Estimates, from a fitted model

ML-estimated lattice constant a [Å]:
Ta₉Co₁.₁₁Ni₀.₈₉S₆ [#189], 9.74
Sr₂MnNi₂As₂O₂ [#139], 4.000
As2FeGd2Sm4 [I4/mmm], 8.83
RbSmTe₄ [#125], 7.01
TiSiS₄ [#141], 8.38
SrH₅BrO₃ [#129], 6.35
FeSn₀.₉₆Ir₀.₀₄H₁₂O₆F₆ [#148], 8.86
Au₄.₃₄₁₈Ni₀.₇₆₆₂Si₂.₁₆₅Ga₀.₇₂₇ [#193], 6.76
Lu₂AgSn₂ [#141], 6.88
TbCu7.87Ga4.13 [I4/mmm], 8.40
Sm3BN [Pm-3m], 4.528
Cu₀.₂₅NbRh₁.₇₅ [#194], 4.601
Ba3TiBi5 [P63/mcm], 10.83
ordered Al₀.₇₅Ga₁.₂₅O₃ [#230], 8.16
LaTeGa₅ [#123], 4.876
KNdO₂ [#166], 3.604
Zn₀.₉₅Cu₀.₀₅Te [#186], 5.172
Mg₆Sn₁₆Si₇ [#225], 7.28
Ir₀.₇₁Cr₀.₂₉O₂ [#136], 4.471
Tb3Nd2Ge5 [P4/mnc], 5.188
Rb₂SnCl₅.₈₂Br₀.₁₈ [#225], 10.43
rubidium hexabromoplatinate (Rb₂PtBr₆) [#225], 10.78
Tm₃GeS₂N₃ [#148], 7.09
MnFe1.6Co0.4Tl [Fm-3m], 6.278